Ba2CaTe2Se [No. 47] by ML-DFT-HSE06 => clamped-ion dielectric permittivity ε(∞) 5.4
(SF6)(F2) [No. 63] by ML-r²SCAN+U and HSE06 => clamped-ion dielectric permittivity ε(∞) 1.9